RbY2NaTe4 (space group Cmcm), (1 3 0) slab, from the bulk band edges
functional: ML-HSE06
E_vac − E_VBM: 4.8 eV

Co3WN4 (space group Pmn2_1), (1 1 0) slab, from the bulk band edges
functional: ML-r²SCAN
E_vac − E_VBM: 4.9 eV

InAl7O12 (space group P-1), (110) surface, from the bulk band edges
functional: ML-r²SCAN
E_vac − E_VBM: 7.0 eV

iridium sesquiselenide (space group Pbcn), (1 0 0) slab, from the bulk band edges
functional: ML-HSE06
E_vac − E_VBM: 5.4 eV

Y2MnO2Se2 (space group P-4m2), (111) surface, from the bulk band edges
functional: ML-r²SCAN
E_vac − E_VBM: 4.9 eV

Mg8ZnSe9 (space group P-3m1), (0001) slab, from the bulk band edges
functional: ML-r²SCAN
E_vac − E_VBM: 5.9 eV

DyBi2O4Cl (space group P4/mmm), (102) surface, from the bulk band edges
functional: ML-r²SCAN
remark: 4f levels left out
E_vac − E_VBM: 6.0 eV

CdZnSeS (space group R3m), (11-20) slab, from the bulk band edges
functional: ML-HSE06
E_vac − E_VBM: 6.2 eV

C15H18O5S2 (space group Cc), (20-3) surface, from the bulk band edges
functional: ML-HSE06
E_vac − E_VBM: 6.3 eV

AlTe3 (space group P-421m), (100) surface, from the bulk band edges
functional: ML-r2SCAN+rVV10
E_vac − E_VBM: 5.4 eV

KNbP2S6 (space group P2_1), (0 1 0) slab, from the bulk band edges
functional: ML-HSE06
E_vac − E_VBM: 5.8 eV

TlBaAsS3 (space group Cmce), (110) surface, from the bulk band edges
functional: ML-r2SCAN+rVV10
E_vac − E_VBM: 5.0 eV

Mg4Zn2S3O3 (space group F-43m), (1 1 0) slab, from the bulk band edges
functional: ML-HSE06
E_vac − E_VBM: 6.4 eV

LiBa3RuO6 (space group R-3c), (11-20) surface, from the bulk band edges
functional: ML-r²SCAN
E_vac − E_VBM: 2.9 eV

Mg30ZnCoO32 (space group P4/mmm), (1 1 0) slab, from the bulk band edges
functional: ML-r²SCAN
E_vac − E_VBM: 4.4 eV

InGeSiAs (space group Pmn2_1), (0 1 0) slab, from the bulk band edges
functional: ML-HSE06
E_vac − E_VBM: 4.7 eV